To the reader: each result here is what a machine-learned model estimates the named functional would give, not a calculation or measurement. Some random noise has been added.

ML-estimated HSE06 hybrid DFT binding energy of the complex (positive = bound) for neutral defects for the Li_Be–Cl_O pair in wurtzite beryllium oxide (No. 186): 7.1 eV.
Method: ML-estimated HSE06 hybrid DFT; property: binding energy (positive if they attract) (between neutral defects); structure: a carbon substitutional on sulfur adjacent to iron at an interstitial site (C(S)–Fe(i)) in 2H-WS2; value: about 2.1 eV.
Turning to the Taᵢ-V(As) complex in CuAu-I ordered In₀.₅Ga₀.₅As (ordered alloy structure), the ML-estimated HSE06 hybrid DFT pairing energy for neutral defects (> 0 is attractive) amounts to 1.8 eV.
Entry for Sc on Al's site next to interstitial Ti in α-Al2O3 (R-3c): ML-estimated HSE06 hybrid DFT binding energy for neutral pair from neutral constituents (energy released on pairing) = 1.1 eV.
This section concerns the F-Sb pair (F_{i}–Sb_{O}) in rutile (TiO2), whose Eb (positive = bound) for neutral defects in ML-estimated HSE06 hybrid DFT is 2.5 eV.
With ML-estimated HSE06 hybrid DFT, the pair binding energy for an adsorbed iron atom immediately neighbouring oxygen on the Se sublattice in 1L MoSe<sub>2</sub> (remark: all defects neutral) is 0.38 eV.
The ML-estimated HSE06 hybrid DFT binding energy of the complex (positive means attraction) for neutral pair from neutral constituents for a pair made of a Br-on-Se substitution and a Si-on-Se substitution in 2H-tungsten(IV) selenide (P6₃/mmc) is about 1.3 eV.
We report the ML-estimated HSE06 hybrid DFT pairing energy (positive = bound) for neutral pair from neutral constituents for an O vacancy defect paired with the Co interstitial in tetragonal SrTiO3 (I4/mcm) as 1.1 eV.
Turning to the (Ni<sub>i</sub> + Cr<sub>C</sub>) complex in C (Fd-3m, no. 227), the ML-estimated HSE06 hybrid DFT E<sub>bind</sub> (neutral pair from neutral constituents, energy cost of separating the pair) amounts to 4.8 eV.
What does ML-estimated HSE06 hybrid DFT give for the complex binding energy (neutral pair from neutral constituents, positive if bound) of a vacancy of P next to interstitial B in zinc-blende InP (F-43m)? about 3.59 eV.
